Machine-learning estimates, not calculations

* SiTe2(0001)/PdF4(110) junction: ML-estimated r2SCAN+rVV10 (remark: this method failed a lab check: work of separation) work of separation per unit area 0.77 J/m2
* YZn(111)/SmRh(110) junction: ML-estimated r2SCAN+rVV10 work of separation per unit area 2.54 J/m2
* LuMg(110)/NaInSe2(10-11) junction: ML-estimated r2SCAN+rVV10 (remark: this method failed a lab check: work of separation) work of separation per unit area 1.88 J/m2
* Pnma SrNbO3(010) on Fm-3m Co2MnAl(100): ML-estimated r2SCAN+rVV10 work of separation per unit area 3.62 J/m2
* C2/c Cu6Sn5(100) on P63/mmc Tc(0001): ML-estimated r2SCAN+rVV10 work of separation per unit area 3.14 J/m2
* R-3c AlF3(10-14) on P63/mmc BN(0001): ML-estimated r2SCAN+rVV10 work of separation per unit area 0.23 J/m2
* RuAl(111)/Au(110) junction: ML-estimated r2SCAN+rVV10 work of separation per unit area 3.46 J/m2
* 4H SiC(0001)B/RbAlF4(100) junction: ML-estimated r2SCAN+rVV10 work of separation per unit area 1 J/m2
* SnO2(110) (rutile type) covered by Ca(001): ML-estimated r2SCAN+rVV10 (remark: this method failed a lab check: a work of adhesion's change between two substrates) interface separation energy 3.08 J/m2
* I4/m Ti5Te4(110) on Cmcm ZrGe2(010): ML-estimated r2SCAN+rVV10 work of separation per unit area 1.25 J/m2
* NiB(111)/Rh(110) junction: ML-estimated r2SCAN+rVV10 work of separation per unit area 4.27 J/m2
* Hf5Te4(110)/Na2S(110) junction: ML-estimated r2SCAN+rVV10 (remark: this method failed a lab check: work of separation) work of separation per unit area 0.56 J/m2
* AlInAs2(100) [zincblende (110)]/SrZrN2(10-14) junction: ML-estimated r2SCAN+rVV10 work of separation per unit area 0.93 J/m2
* Fm-3m Rh(110) on Pnnm RuAs2(101): ML-estimated r2SCAN+rVV10 (remark: this method failed a lab check: work of separation) work of separation per unit area 3.34 J/m2
* Fm-3m ErSb(100) on Pm-3m ZrIr3(100): ML-estimated r2SCAN+rVV10 work of separation per unit area 3.22 J/m2
* Fe3Al2Si4(010)/Zr2Se(110) junction: ML-estimated r2SCAN+rVV10 work of separation per unit area 3.37 J/m2
* IrGe4(10-10)/YPo(100) junction: ML-estimated r2SCAN+rVV10 work of separation per unit area 1.61 J/m2
* Bi4Se3(0001)/SrBi2O4(100) junction: ML-estimated r2SCAN+rVV10 (remark: this method failed a lab check: work of separation) work of separation per unit area 0.26 J/m2
* TaS2(0001)/AlTaO4(010) junction: ML-estimated r2SCAN+rVV10 (remark: this method failed a lab check: work of separation) work of separation per unit area 0.29 J/m2
* Ti3InN(100)/Ca2Ge(100) junction: ML-estimated r2SCAN+rVV10 (remark: this method failed a lab check: work of separation) work of separation per unit area 2.14 J/m2
* TaC(100)/InSb(100) junction: ML-estimated r2SCAN+rVV10 (remark: this method failed a lab check: work of separation) work of separation per unit area 1.08 J/m2
* SrHg(100)/RuP2(101) junction: ML-estimated r2SCAN+rVV10 (remark: this method failed a lab check: work of separation) work of separation per unit area 2.21 J/m2
* Ir(111) on IrSi(011) (MnP structure): ML-estimated r2SCAN+rVV10 (remark: this method has passed no lab check, and failed one on pairs that react) interface separation energy 3.77 J/m2
* Gd2BiO2(001)/LiPd(10-10) junction: ML-estimated r2SCAN+rVV10 work of separation per unit area 2.59 J/m2